A fitted model's guesses for known or invented materials (not first-principles results)

| crystal | symmetry | system | theory | remark | result |
|---|---|---|---|---|---|
| tetragonal Mg₁₂ZnGe₂B₃ | P4/nmm | - | ML-DFT (PBEsol) | - | bulk modulus 58 GPa |
| Hf3Ge2 on diamond(001) | - | - | ML-r2SCAN with HSE06 band edges | this method failed a lab check | electron barrier 3.92 eV |
| melt-quenched amorphous Se-Al-Ge-Ga (23 at.% Al, 12 at.% Ge and 10 at.% Ga, balance Se) | - | - | ML-r2SCAN+D3 | a learned potential made the glass | estimated gap without tail states 2.14 eV |
| (10-10) hexagonal CaSc₂Ga₂O₇ surface | P6₃mc | - | ML-r2SCAN meta-GGA | - | ionization potential 5.77 eV |
| silicon carbide (100) [F-43m]/copper gallium diselenide (110) [I-42d] heterojunction | - | - | ML-r2SCAN+rVV10 with HSE06 band edges | - | valence offset (film less substrate) -0.87 eV |
| In0.75Ga0.25As0.75Sb0.25/InAs0.9375Sb0.0625 on In0.75Al0.25As(001) | - | - | ML-HSE06+SOC | this method failed a lab check | hole barrier from the first layer into the second 0.16 eV |
| triclinic TiV₃(SbO₄)₆ | P1 | - | ML-HSE06 hybrid DFT | - | estimated band gap 2.30 eV |
| melt-quenched amorphous bismuth tungsten oxide (W/(Bi+W) = 0.41) | - | - | ML-r2SCAN meta-GGA | a learned potential made the glass | static dielectric constant 20.2 |
| Ga₀.₄₃₇₅In₀.₅₆₂₅As/indium phosphide heterojunction, pseudomorphic on In₀.₈₁Al₀.₁₉As(001) | - | - | ML-HSE06+SOC | this method failed a lab check | electron barrier from the first layer into the second 0.39 eV |
| monoclinic Sr₂Y₆GaF₂₅ | Pm | - | ML-HSE06 hybrid DFT | - | estimated band gap 8.78 eV |
| monoclinic Mg₂NiTeO₆ | P2₁/c | temperature: 300 K | ML-r2SCAN+U | - | isotopically pure lattice thermal conductivity 6.0 W/(m K) |
| Zn2MgGeS4 | Pmn21 | Zn vacancy, in the growth that favours it most | ML-r2SCAN with HSE06 band edges | further charges may be stable | formation energy with Fermi level in mid gap 0.56 eV |
| amorphous Ge12Se88 | - | - | ML-r2SCAN+D3 | a learned potential made the glass | formation energy -0.01 eV/atom |
| amorphous SiO₂/HfO₂ stack with an oxide layer whose cations are 75% strontium and 25% titanium | - | - | ML-r2SCAN meta-GGA | a learned potential made the glass; this method failed a lab check; the HfO2 is largely crystalline | threshold shift -0.921 V |
| Ca3ScV2Se7 | P1 | - | ML-r2SCAN meta-GGA | - | plasma frequency 0.37 eV |
| (102) orthorhombic Ba₂Ta₂TeO₁₀ surface | Pnnm | from the bulk band edges | ML-HSE06 hybrid DFT | - | ionization potential 7.25 eV |
| indium phosphide (001) covered by TiOs | - | - | ML-r2SCAN meta-GGA | - | interface energy 0.70 J/m² |
| trigonal Zn₃Ga₃SbSi₂O₁₄ | P321 | single Ga ↔ Si site swap, charge: 0 | ML-r2SCAN meta-GGA | - | energy to exchange two nearby atoms 0.91 eV |
| (103) orthorhombic BaAuBi₂ surface | Immm | - | ML-BEEF-vdW, on RPBE's structures | - | adsorption energy of S by BEEF-vdW -0.84 eV |
| a-HfO₂ with a Cd₃Mo metal gate | - | - | ML-r2SCAN meta-GGA | a learned potential made the glass | unrelaxed work of separation 0.73 J/m² |
| monoclinic Sr₄Ce₂PuOsS₆O₆ | P2₁/c | - | ML-r2SCAN+U | - | electron effective mass 24.3 m_e |
| Ag2SbCuAl4O12 | Immm | neutral O vacancy, O-rich | ML-r2SCAN meta-GGA | - | formation energy 2.02 eV |
| P-1 In4Sn3O12(001) on Pmc21 InGaN2(110) [wurtzite (10-10)] | - | - | ML-r2SCAN+rVV10 | this method failed a lab check | work of separation 1.99 J/m² |
| monoclinic Li₃Hf₃GeS₇ | P2 | - | ML-r2SCAN+rVV10 | - | bulk modulus 65 GPa |
| MnAl2WO8 | Cmmm | - | ML-r2SCAN+U and PBEsol+U | - | electronic permittivity 6.35 |
| melt-quenched amorphous Ge-Te-Si-S (33 at.% Te, 20 at.% Si and 9 at.% S, balance Ge) | - | - | ML-r2SCAN+D3 | a learned potential made the glass | estimated gap without tail states 1.17 eV |
| melt-quenched amorphous BC (atomic ratio B:C = 50:50, density 2.583 g/cm³) | - | - | ML-r2SCAN+rVV10 | a learned potential made the glass | Young's modulus 375 GPa |
| β-Al₁.₂₅In₀.₂₅Ga₀.₅O₃/β-Ga₀.₅Al₁.₅O₃ heterojunction, pseudomorphic on β-In₀.₂₅Ga₁.₇₅O₃(−201) | - | - | an ML model of a dielectric-dependent hybrid+SOC | this method failed a lab check | electron barrier from the first layer into the second 0.37 eV |
| CaSnO3/K0.5Ag0.5NbO3 on GdScO3(001) | - | - | an ML model of a dielectric-dependent hybrid+SOC | this method failed a lab check | hole barrier from the first layer into the second -1.14 eV |
| monoclinic CsCa₂CoSi₃C₉ | Pm | - | ML-r2SCAN meta-GGA | - | formation energy -0.13 eV/atom |
| silver(100)/ML α-In₂Se₃ (octahedral indium down) contact | - | - | ML-r2SCAN+rVV10 | - | unrelaxed work of separation 0.91 J/m² |
| monoclinic Sr₆Te₃Se₂S | C2/m | - | ML-HSE06 hybrid DFT | - | electronic permittivity 4.98 |